Machine-learning estimates

| Formula | Symmetry | Theory | Remark | Result |
|---|---|---|---|---|
| amorphous silicon aluminum calcium oxynitride (Al/(Si+Al+Ca) = 0.27, Ca/(Si+Al+Ca) = 0.11, N/(N+O) = 0.12) | - | ML-DFT-r2SCAN | a learned potential made the glass | static relative permittivity 6.4 |
| V₁₂AgCa₃ | P4/mmm | ML-DFT-r2SCAN | - | plasma frequency ωp 2.0 eV |
| Rb₃Ba₂Na₃MgO₆ | C2 | ML-DFT-HSE06 | - | estimated VBM–CBM gap 3.5 eV |
| Pd₃S(110)/MgO(100) stack | - | ML-r2SCAN+rVV10 with HSE06 band edges | this method failed a lab check | Schottky barrier Φn 3.9 eV |
| W₂C | P4/ncc | ML-DFT-r2SCAN | - | ΔHf 0.0 eV/atom |
| amorphous Hf50Al31Ba19 oxynitride with 42% N | - | ML-DFT-r2SCAN | a learned potential made the glass | static relative permittivity 16 |
| ZnS₀.₅₆₂₅Te₀.₄₃₇₅–Ge heterointerface, coherently strained to (110)-oriented GaAs | - | ML-HSE06 with spin–orbit coupling | this method failed a lab check | valence band offset Ev(first layer) − Ev(second layer) -1.2 eV |
| amorphous Nb₀.₅₂Te₀.₄₁Ba₀.₀₇O₂.₁₉ | - | ML-r2SCAN+rVV10 | a learned potential made the glass | formation energy relative to the pure elements -2.2 eV/atom |
| monolayer MoSe2 on NiSi2(111) | - | ML-r2SCAN+rVV10 with HSE06 band edges | this method failed a lab check | Schottky barrier Φn 0.7 eV |
| YScSi | Pnma | ML-DFT-r2SCAN | - | plasma frequency ωp 1.6 eV |
| Ca2RhSi | R3m | ML-r2SCAN, from the Fermi surface | - | mean free-carrier plasma frequency ωpl 4.6 eV |
| I222 Ag2BaSnSe4(100) on I-42d AgGaSe2(101) | - | ML-r2SCAN+rVV10 | this method failed a lab check | separation work 0.5 J/m2 |